Approximate values from a learned model for possibly hypothetical materials (not simulated directly)

Compound; Symmetry; Method; Resistivity at 300 K [μΩ cm]
cubic HfGe; #225; ML-PBEsol+SOC; 26.1
tetragonal HfTa6C5; #123; ML-r²SCAN; 26.0
orthorhombic Ni7Zn2Ca3; #62; ML-PBEsol; 30.4
Mg8Pt4B; Fd-3m; ML-r²SCAN; 29.2
orthorhombic CrB2; #69; ML-PBEsol+SOC; 17.2
FeNi5Pd13; P4/m; ML-r²SCAN; 6.2
ScW3; P4/mmm; ML-PBEsol+SOC; 24.3
cubic TmCs3; #221; ML-r²SCAN; 33.1
cubic YIr2; #227; ML-PBEsol+SOC; 97
Au3InTe4; P-43m; ML-PBEsol+SOC; 66
cubic B; #229; ML-r²SCAN; 11.1
hollandite-type KMn4O8; -; ML-r²SCAN; 78
monoclinic Ba8Rh2N; #12; ML-PBEsol; 97
tetragonal Ta2W3Zn; #129; ML-r²SCAN; 19.6
Mn3InCu2Rh6S15; Pmmm; ML-r²SCAN; 132
tetragonal Al16Fe3Ge; #87; ML-PBEsol; 64
orthorhombic Mg5Ag; #38; ML-PBEsol+SOC; 7.5
Ge4Sb3; R-3m; ML-r²SCAN; 19.9
monoclinic Ti3GeSe2; #12; ML-r²SCAN; 51
monoclinic WRu2Pt4; #12; ML-r²SCAN; 30.5
CuAg7Pd10Pt12; P2/c; ML-PBEsol+SOC; 16.4
PrFe4Sb12; Im-3; ML-PBEsol+SOC; 128
TbCu4Ga8; I4/mmm; ML-r²SCAN; 19.9
hexagonal MnSe6F; #187; ML-PBEsol; 87
rhombohedral TiHf3Sc2N2; #166; ML-r²SCAN; 76
tetragonal BaPtAl3; #107; ML-r²SCAN; 23.2
orthorhombic TaWCN; #25; ML-r²SCAN; 20.3
orthorhombic CsTi3O6; #71; ML-PBEsol+SOC; 109
ZrAsTe; P4/nmm; ML-PBEsol; 24.4
monoclinic Ti2Ta2C3; #12; ML-r²SCAN; 20.4
cubic Cu7S4; #215; ML-PBEsol; 89
La16V3GeS8; R-3m; ML-PBEsol; 162